Approximate values from a learned model for real and hypothetical materials:

- Li₂Al₄Te₇ in C2: ML-r²SCAN average sound velocity 2.18 km s⁻¹